Neural-network predictions for known or invented materials (not calculations).

With ML-r²SCAN+U, we obtain for orthorhombic Hg₂La₂Cu₂O₇ (Ima2, #46) an estimated Eg (direct) of 1.2 eV.
With ML-GW (G0W0@r²SCAN), we obtain for rhombohedral ScInS₂ (R-3m, #166) an estimated Eg (direct) of 2.4 eV.
With ML-HSE06, we obtain for Na3ScHgBi6Te6S7 (P-1) an estimated Eg (direct) of 1.5 eV.
With ML-r²SCAN, we obtain for ClF3 (P63mc) an estimated Eg (direct) of 3.6 eV.
With ML-r²SCAN+rVV10, we obtain for C10H16Ag2I4Ti4 (C2/c) an estimated Eg (direct) of 1.0 eV.
Calculations on monoclinic BeGa₂GeO₆ (P2₁/c, #14) with ML-r²SCAN yield an estimated Eg (direct) of 3.8 eV.
With ML-r²SCAN+rVV10, we obtain for orthorhombic CH₄O₂Cl₂ (P2₁2₁2₁, #19) an estimated Eg (direct) of 5.0 eV.
With ML-r²SCAN, we obtain for Mg2Sc2Te5 (Pnma) an estimated Eg (direct) of 1.2 eV.
Calculations on orthorhombic Li₅Ta₃Tc₂O₂₀ (Cmmm, #65) with ML-HSE06 yield an estimated Eg (direct) of 1.7 eV.
Calculations on rhombohedral Au₃Mo₃O₉(VO₄) (R-3m, #166) with ML-HSE06 yield an estimated Eg (direct) of 2.2 eV.
With ML-HSE06, we obtain for tetragonal Ba₂Gd₂O₅ (P4mm, #99) an estimated Eg (direct) of 3.8 eV.
Calculations on tetragonal EuY₂S₄ (I-42d, #122) with ML-HSE06 yield an estimated Eg (direct) of 1.8 eV.
Calculations on hexagonal K₂MgCuTe₂ (P-6m2, #187) with ML-HSE06 yield an estimated Eg (direct) of 1.1 eV.
With ML-HSE06, we obtain for In2VTe4 (I-4) an estimated Eg (direct) of 1.7 eV.
Calculations on monoclinic KBiGeTe₃ (P2₁/c, #14) with ML-r²SCAN+rVV10 yield an estimated Eg (direct) of 1.2 eV.
Calculations on tetragonal Ba₄As₂Se (I-42d, #122) with ML-r²SCANh yield an estimated Eg (direct) of 1.9 eV.
Calculations on Tl2Ra3O6 (I4/mmm) with ML-HSE06 yield an estimated Eg (direct) of 1.6 eV.
Calculations on cubic Rb₂O (Pn-3m, #224) with ML-r²SCAN+rVV10 yield an estimated Eg (direct) of 1.6 eV.
Calculations on monoclinic Na₂CuF₄ (P2₁/c, #14) with ML-r²SCAN+U yield an estimated Eg (direct) of 3.1 eV.
With ML-r²SCANh, we obtain for triclinic CuInHfSe₃ (P1, #1) an estimated Eg (direct) of 1.4 eV.
With ML-r²SCAN+U, we obtain for orthorhombic Mg₂Cu₁₁As₄O₂₃ (P2₁2₁2, #18) an estimated Eg (direct) of 1.4 eV.
Calculations on tetragonal RaGeTe₂ (P4/mmm, #123) with ML-HSE06 yield an estimated Eg (direct) of 1.2 eV.
Calculations on NH4ZnF3 (P-4m2) with ML-r²SCAN yield an estimated Eg (direct) of 5.3 eV.
With ML-r²SCAN+rVV10, we obtain for orthorhombic Sr₃SnTe₄ (Pmm2, #25) an estimated Eg (direct) of 1.1 eV.
Calculations on orthorhombic BiMg₂IrS₈ (Cmmm, #65) with ML-HSE06 yield an estimated Eg (direct) of 1.1 eV.
With ML-HSE06, we obtain for triclinic C₉H₁₁NiClN₆O (P-1, #2) an estimated Eg (direct) of 4.0 eV.
Calculations on orthorhombic RbLuF₄ (Pmma, #51) with ML-HSE06+D3 yield an estimated Eg (direct) of 8.4 eV.
With ML-rev-vdW-DF2, we obtain for tetragonal SnBrP (P4/nmm, #129) an estimated Eg (direct) of 0.7 eV.
With ML-r²SCAN+U, we obtain for rhombohedral Fe₃VSn₂(PO₄)₆ (R-3, #148) an estimated Eg (direct) of 1.2 eV.
With ML-HSE06, we obtain for monoclinic Rb₄FeNiSb₈Au₂ (C2/m, #12) an estimated Eg (direct) of 0.7 eV.
Calculations on orthorhombic LaYMo₂N₆ (Pbca, #61) with ML-HSE06 yield an estimated Eg (direct) of 2.5 eV.
With ML-r²SCAN, we obtain for CH3NH3F (P-1) an estimated Eg (direct) of 7.5 eV.